Estimates, from a fitted model

# ML-estimated lattice parameter c [nm]; ML-estimated melting point [K]; ML-estimated enthalpy of formation from the elements [eV per atom]; ML-estimated Debye temperature [kelvin]
CuAl<sub>0.4</sub>Cr<sub>0.6</sub>O<sub>2</sub> (R-3m): 1.904 1929 -2.0 513
Pr4Ge2S3O7 (I41/amd): 0.987 1839 -2.8 357
Ba3EuP2O9 (P63/mmc): 1.313 1839 -3.3 347
SrCuGe (P-62m): 0.845 1216 -0.44 266
SmAg2Sn2 (I4/mmm): 1.282 1261 -0.42 207
SrHgSbF (P4/nmm): 0.977 1076 -1.7 178
B<sub>7</sub>Pd<sub>5</sub> (I4mm): 0.721 1525 -0.17 417
Tl<sub>4</sub>CdCl<sub>6</sub> (P4/mnc): 1.100 630 -1.1 133